Surrogate-model predictions (not calculations).

| formula | space group | method | static dielectric constant ε0 |
|---|---|---|---|
| K2Ti3Tl4Br12F6 | C2/m, #12 | ML-r²SCANh | 17.8 |
| CaMnTiO4(OH) | P2_12_12_1, #19 | ML-r²SCAN+U and HSE06 | 21.0 |
| Y4Be6Sn2B12O33 | P1, #1 | ML-r2SCAN | 11.1 |
| Cs2Sr3TeC5 | P2_1, #4 | ML-r2SCAN | 11.8 |
| BaAl2SiS6 | P1, #1 | ML-r2SCAN | 11.6 |
| In5As3P2 | Cmc21 | ML-r2SCAN | 14.3 |
| Sr2Mn2As2O | C2/m, #12 | ML-r²SCAN and PBEsol+U | 17.0 |
| Cu3(SeO3)2Br2 | Pm, #6 | ML-r²SCAN+U and HSE06 | 8.6 |